Machine-learning estimates, not calculations

Formula	Theory	Remark	Work of separation [J/m²]
hexagonal La(0001) on a rhombohedral RbTbSe2(0001) substrate	ML-predicted r2SCAN+rVV10	this method failed a lab check: work of separation	0.35
CuPd(110)/caesium chloride-structured RuSi(110)	ML-predicted r2SCAN+rVV10	this method has passed no lab check, and failed one on pairs that react	3.67
trigonal Pd3P2S8(0001) on a cubic Ge(111) substrate	ML-predicted r2SCAN+rVV10	-	0.38
hexagonal MoC(10-10) on a TiSi2(010) [Cmcm] substrate	ML-predicted r2SCAN+rVV10	-	4.25
cubic Ir(111) on a tetragonal Ta2B(001) substrate	ML-predicted r2SCAN+rVV10	-	6.19
orthorhombic YGe3(001) on a face-centered cubic Ac(100) substrate	ML-predicted r2SCAN+rVV10	-	2.17
Pnma TiB(210) on Pnma SrCaGe(001)	ML-predicted r2SCAN+rVV10	this method failed a lab check: work of separation	1.83
orthorhombic Cu2GeTe3(101) on a full-Heusler Co2MnSn(111) substrate	ML-predicted r2SCAN+rVV10	-	2.68
Fd-3m Bi2Ru2O7(100) on Cmcm ZrSi2(010)	ML-predicted r2SCAN+rVV10	-	3.58
cubic NbO(100) on a hexagonal TaB2(10-11) substrate	ML-predicted r2SCAN+rVV10	-	3.69
TiN(001)/fluorite-structured BaF2(110)	ML-predicted r2SCAN+rVV10	this method failed a lab check: a work of adhesion's change between two substrates	0.58
hexagonal YGa2(0001) on a L12 ThRh3(110) substrate	ML-predicted r2SCAN+rVV10	-	4.12
monoclinic ZrTe3(001) on a hexagonal Co(10-10) substrate	ML-predicted r2SCAN+rVV10	-	1.52
Pm-3m YAg(110) on I4/mmm Pa(110)	ML-predicted r2SCAN+rVV10	-	2.59
orthorhombic VB(010) on a cubic YSb(100) substrate	ML-predicted r2SCAN+rVV10	-	3.11
Pm-3m ScAl3(100) on I4/mmm TiAl3(001)	ML-predicted r2SCAN+rVV10	-	3.03
CsCl-type VTc(100) on a cubic PdCu3(100) substrate	ML-predicted r2SCAN+rVV10	-	4.2
orthorhombic Y3Ge5(011) on a cubic KZnF3(100) substrate	ML-predicted r2SCAN+rVV10	this method failed a lab check: work of separation	1.44
P-4m2 InGaP2(112) [zincblende (110)] on Pnma LaGaO3(100)	ML-predicted r2SCAN+rVV10	-	1.48
P42/mnm V8N(100) on P-3m1 Nd2O2Se(0001)	ML-predicted r2SCAN+rVV10	this method failed a lab check: work of separation	2.2
rhombohedral GeTe(11-20) on a cubic BaF2(110) substrate	ML-predicted r2SCAN+rVV10	-	0.28
cubic TiW(110) [bcc (110)] on a fcc Cu(111) substrate	ML-predicted r2SCAN+rVV10	-	4.01
Sc(0001)/fluorite-structured CeO2(111)	ML-predicted r2SCAN+rVV10	this method failed a lab check: a work of adhesion's change between two substrates	3.46
fcc Cu(110) on a zircon-type TbAsO4(100) substrate	ML-predicted r2SCAN+rVV10	this method failed a lab check: work of separation	0.97
rhombohedral RbHoS2(10-14) on a cubic InAs(110) substrate	ML-predicted r2SCAN+rVV10	-	0.47
cubic TmAu(111) on a t-HfO2(001) substrate	ML-predicted r2SCAN+rVV10	this method failed a lab check: work of separation	1.77
orthorhombic Mo2C(010) on a hexagonal Ru(10-10) substrate	ML-predicted r2SCAN+rVV10	-	5.17
I41/amd Sn(101) on P6/mmm ThIr5(10-10)	ML-predicted r2SCAN+rVV10	-	3.09
cubic Pd13Te3(111) on a 3C-Ag(100) substrate	ML-predicted r2SCAN+rVV10	-	2.44
P63/mmc MnSb(10-10) on Pm-3m HoRh(110)	ML-predicted r2SCAN+rVV10	-	2.11
ζ-Fe2N-type W2C(010) on a cubic OsSi(110) substrate	ML-predicted r2SCAN+rVV10	this method failed a lab check: work of separation	4.67
Fm-3m NiSi2(110) on P4132 Mo3Al2C(110)	ML-predicted r2SCAN+rVV10	-	3.08